Estimates, from a fitted model

Columns: ML-estimated fundamental band gap [electron-volts]; ML-estimated dielectric constant
Mo$_{0.957}$La$_{0.043}$Se$_{2}$ is 1.42, 14.2
RbCrTe$_{2}$ is 0.80, 11.5
I-43d La2.13Ca0.87Te4 is 1.18, 21.5
Br2O5 is 3.85, 8.1
Ge$_{0.2}$Te$_{0.08}$Pb$_{0.92}$Se$_{0.8}$ is 0.50, 105
HAgMoO$_{4}$ is 3.26, 8.8
Si$_{4}$B$_{4}$Ru is 1.63, 17.6
Tb2TlCuSe4 is 1.42, 18.7